Machine-learning estimates for known or invented materials.

Calculations on amorphous Ge42Sb16Se8Te34 with ML-r²SCAN+rVV10 (remark: a learned potential made the glass) yield a formation energy per atom (E_form) of 0.06 eV per atom.
Calculations on LaSb5Sc4 [Immm] with ML-r²SCAN+rVV10 yield a bare plasma frequency ω_pl of 2.27 eV.
Calculations on KO3RbTe [P-3] with ML-HSE06 yield an electronic dielectric constant of 2.64.
With ML-r2SCAN, we obtain for Ca5N7Nb2 [P-1] (remark: without LO-TO splitting) a highest-frequency Γ mode without LO–TO splitting of 888 cm⁻¹.
Calculations on F on O's site in YScO3 [P63cm] (in the growth that favours it most) with ML-r²SCAN with HSE06 band edges (remark: further charges may be stable) yield a defect formation energy at mid-gap of -1.92 eV.
With ML-HSE06 with spin–orbit coupling, we obtain for AlAs/In0.4375Al0.5Ga0.0625P, pseudomorphic on Ge(110) (remark: this method failed a lab check) a valence band step from In0.4375Al0.5Ga0.0625P to AlAs of 0.23 eV.
With ML-r²SCAN+rVV10, we obtain for GeNbO5Sb(001) [P1] a surface energy per unit area of 0.32 J/m².
Calculations on single-layer MoTe2/NbSe2 with ML-r²SCAN+rVV10 yield an ideal work of separation (unrelaxed) of 0.35 J/m².
With ML-r²SCAN+rVV10 with HSE06 band edges, we obtain for SrUO4 (01-12) with an YPO4 (100) overlayer, lattice match 3 a valence band step from SrUO4 to YPO4 of -0.58 eV.
Calculations on a HfRh3/diamond (110) Schottky junction with ML-r²SCAN with HSE06 band edges (remark: this method failed a lab check) yield an electron injection barrier of 4.25 eV.
With ML-r2SCAN, we obtain for RhAuSn2 [P21/m] a bare plasma frequency ω_pl of 4.97 eV.
Calculations on amorphous Hf0.42Al0.32Zr0.26O1.84 with ML-r²SCAN+rVV10 (remark: a learned potential made the glass) yield a mass density (ρ) of 6.76 g/cm³.
Calculations on the (001) surface of Sr2Y2O5 [Cmcm] with ML-r2SCAN yield a VBM depth below vacuum of 4.55 eV.
With ML-r2SCAN, we obtain for Au2CrRu3Ta2V [I-4] a B_0 of 220 GPa.
Calculations on AlAs1−xSbx (x = 0.375)/In0.3125Al0.6875As0.375Sb0.625, pseudomorphic on InP(001) with ML-HSE06 with spin–orbit coupling (remark: this method failed a lab check) yield a valence band step from In0.3125Al0.6875As0.375Sb0.625 to AlAs0.625Sb0.375 of -0.47 eV.
With ML-HSE06, we obtain for C12H15N3S [P-1] an estimated E_gap of 3.78 eV.